Approximate values from a learned model for known or invented materials (not first-principles results)

Crystal & Symmetry & Case & Theory & Migration energy [eV] \\
\hline
ZnAs2O4 & P42/mbc & Zn migration by the vacancy mechanism, charge: 2, path: the easiest & ML-HSE06 on a learned potential's paths & 0.82 \\
MgBr2 & P42/mnm & Br migration by the interstitial mechanism, charge: -1, path: the easiest & ML-r2SCAN on a learned potential's paths & 0.01 \\
Ba2MgZn3Si4 & P-4m2 & Si migration by the vacancy mechanism, path: the easiest & ML-r2SCAN on a learned potential's paths & 1.07 \\
Si8CN7 & Fm-3m & N migration by the vacancy mechanism, path: the easiest & ML-r2SCAN on a learned potential's paths & 3.50 \\
H27 Li4 Pt9 & P-3m1, no. 164 & diffusion of interstitial Pt, path: the easiest & ML-r2SCAN on a learned potential's paths & 0.97 \\
Al1 F6 Li1 Ni1 & P42nm, no. 102 & Al vacancy (V_Al) diffusion, ion charge: 1, path: the easiest & ML-HSE06 on a learned potential's paths & 1.95 \\
Hf3 O8 Sn1 & P-1, no. 2 & O vacancy (V_O) diffusion, ion charge: -2, path: the easiest & ML-HSE06 on a learned potential's paths & 0.87 \\
NbO2 & C2/c & O migration by the vacancy mechanism, charge: -2, path: the easiest & ML-r2SCAN on a learned potential's paths & 1.07 \\
ordered BaSr0.75Ca0.25ClF3 & Cmc21, no. 36 & diffusion of interstitial F, ion charge: -1, path: the easiest & ML-r2SCAN+U on a learned potential's paths & 0.33 \\
Al1 Mg2 Nb1 O6 & Fm-3m, no. 225 & diffusion of interstitial Mg, ion charge: 2, path: the easiest & ML-r2SCAN on a learned potential's paths & 0.99 \\
tantalum disulphide (TaS2) & P63/mmc, no. 194 & S vacancy (V_S) diffusion, ion charge: -2, path: the easiest & ML-r2SCAN+rVV10 on a learned potential's paths & 1.31 \\
Ni & Fm-3m & Ni migration by the vacancy mechanism, path: the easiest & ML-r2SCAN on a learned potential's paths & 1.19 \\
Al6 In2 N13 P3 & Cm, no. 8 & N vacancy (V_N) diffusion, ion charge: -3, path: the easiest & ML-r2SCAN on a learned potential's paths & 2.05 \\
K4Ag6BaF24 & P1 & F migration by the vacancy mechanism, charge: -1, path: the easiest & ML-HSE06 on a learned potential's paths & 0.56 \\
beryllium monosulfide (BeS) & F-43m, no. 216 & diffusion of interstitial Be, ion charge: 2, path: the easiest & ML-r2SCAN on a learned potential's paths & 0.77 \\
disodium zinc pyrophosphate (Na2ZnP2O7) & P42/mnm, no. 136 & diffusion of interstitial P, ion charge: 1, path: the easiest & ML-HSE06 on a learned potential's paths & 1.02 \\
pyrochlore gadolinium hafnate & - & Gd vacancy (V_Gd) diffusion, ion charge: 3, path: the easiest & ML-r2SCAN on a learned potential's paths & 2.83 \\
Hf1 O3 Zn1 & R-3, no. 148 & O vacancy (V_O) diffusion, ion charge: -2, path: the easiest & ML-HSE06 on a learned potential's paths & 0.73 \\
Co3 Eu1 Tl2 W1 & P-62m, no. 189 & Co vacancy (V_Co) diffusion, path: the easiest & ML-r2SCAN on a learned potential's paths & 1.28 \\
iridium sesquiselenide (Ir2Se3) & Pbcn, no. 60 & Ir vacancy (V_Ir) diffusion, ion charge: 3, path: the easiest & ML-HSE06 on a learned potential's paths & 3.17 \\
Ba2 Co5 In5 Y3 & Imm2, no. 44 & Y vacancy (V_Y) diffusion, path: the easiest & ML-r2SCAN on a learned potential's paths & 1.38 \\
Ca1 H1 K1 S1 & R3m, no. 160 & S vacancy (V_S) diffusion, ion charge: -2, path: the easiest & ML-r2SCAN on a learned potential's paths & 1.50 \\
yttrium monotelluride (YTe) & P63/mmc, no. 194 & diffusion of interstitial Y, path: the easiest & ML-r2SCAN+rVV10 on a learned potential's paths & 0.99 \\
Al4 Be1 P4 Se1 & Pmn21, no. 31 & diffusion of interstitial Se, path: the easiest & ML-HSE06 on a learned potential's paths & 0.75 \\
Fe5 Mo7 O36 Sn7 & Fmmm, no. 69 & Sn vacancy (V_Sn) diffusion, ion charge: 3, path: the easiest & ML-r2SCAN+U on a learned potential's paths & 2.21 \\
ordered InSb0.125P0.875 & Cmmm, no. 65 & diffusion of interstitial In, path: the easiest & ML-r2SCAN+rVV10 on a learned potential's paths & 0.52 \\
Mg3 Si2 & P-3m1, no. 164 & diffusion of interstitial Mg, path: the easiest & ML-r2SCAN on a learned potential's paths & 0.28 \\
HfSi2 & P6222 & Si migration by the interstitial mechanism, path: the easiest & ML-r2SCAN on a learned potential's paths & 0.35 \\
B1 Be5 N1 O5 & I222, no. 23 & O vacancy (V_O) diffusion, ion charge: -2, path: the easiest & ML-r2SCAN on a learned potential's paths & 2.36 \\
Al1 As4 Na1 Si2 & I-4, no. 82 & diffusion of interstitial Si, ion charge: 2, path: the easiest & ML-r2SCAN+rVV10 on a learned potential's paths & 0.59 \\
O2 P1 & Pnma, no. 62 & O vacancy (V_O) diffusion, ion charge: -2, path: the easiest & ML-r2SCAN+U on a learned potential's paths & 0.67 \\
Cu1 Hf1 Na1 S1 Se2 & Cmcm, no. 63 & S vacancy (V_S) diffusion, ion charge: -2, path: the easiest & ML-HSE06 on a learned potential's paths & 1.31 \\